Surrogate-model predictions for possibly hypothetical materials (not first-principles results):

ML-r2SCAN run on Li₂Ni₅Si (No. 123) finished: saturation magnetisation μ_0M_s = 0.063 T
ML-r2SCAN run on Dy₂O₂(MoO₄) (No. 15), at 300 K finished: polycrystalline lattice thermal conductivity (100 nm grain size) = 2.32 W m⁻¹ K⁻¹